Estimates, from a fitted model

Each compound, then its ML-estimated static dielectric constant
Tl1.87Cu3.13Ba2Ca3O11, 19.5
K2PdO3 (P21/c), 8.3
MnV4O11, 13.0
Ba5Ta1.22Sb2.78O15, 19.0
Na2TiPdO5, 12.3
LuRh2O4, 12.0
Mn2.92Ge0.918Sn0.102As2, 19.3
CuGaNO, 11.8
Sr2GdNbO6, 31.6
As0.25Y0.75VO4, 12.2
CuGa0.76Al0.24O2, 9.4
cubic Cd0.67Mg0.33O (Fm-3m), 15.7
Nb0.9V0.1GaO4, 15.5
Ba3YTa3Cr2S15, 19.0
ErNiTe3 (P63cm), 19.0
B2MnCoO6, 9.1